Estimates for ideal, clean interfaces

We ran ML-estimated r2SCAN+rVV10 on a tetragonal CuAl2(101)/rhombohedral GeSb2Te4(0001) junction (remark: this method failed a lab check: work of separation) and found that its work of separation is 0.64 J m-2.

When a D8m W5Si3(110)/B2 ThTe(110) junction is calculated with ML-estimated r2SCAN+rVV10, the work of separation is 2.51 J m-2.

We ran ML-estimated r2SCAN+rVV10 on CuPd(110)/C54-type TiSi2(001) (remark: this method has passed no lab check, and failed one on pairs that react) and found that its work of separation is 3.77 J m-2.

We ran ML-estimated r2SCAN+rVV10 on a Cu3Au-type VIr3(100)/rock-salt NbN(100) junction and found that its work of separation is 3.86 J m-2.

When RuAl(110)/LaInO3(010) is calculated with ML-estimated r2SCAN+rVV10 (remark: this method failed a lab check: a work of adhesion's change between two substrates), the work of separation is 2.55 J m-2.

We ran ML-estimated r2SCAN+rVV10 on a hexagonal ScTe(10-13)/cubic Fe(111) junction and found that its work of separation is 3.06 J m-2.

When a cubic TaC(100)/half-Heusler TmNiSb(110) junction is calculated with ML-estimated r2SCAN+rVV10 (remark: this method failed a lab check: work of separation), the work of separation is 1.94 J m-2.

When Fm-3m Pd(100) on I41md TaAs(103) is calculated with ML-estimated r2SCAN+rVV10, the work of separation is 3.27 J m-2.

When Cmcm YGe3(001) on Im-3m Na(100) is calculated with ML-estimated r2SCAN+rVV10, the work of separation is 1.14 J m-2.

When a CrSi2-type NbGe2(10-10)/half-Heusler TaRuSb(110) junction is calculated with ML-estimated r2SCAN+rVV10 (remark: this method failed a lab check: work of separation), the work of separation is 2.69 J m-2.

We ran ML-estimated r2SCAN+rVV10 on a tetragonal CoGa3(100)/Cu3Au-type NbIr3(100) junction and found that its work of separation is 4.75 J m-2.

We ran ML-estimated r2SCAN+rVV10 on a tetragonal Ti4O5(100)/hexagonal InGaO3(10-10) junction (remark: this method failed a lab check: work of separation) and found that its work of separation is 2.28 J m-2.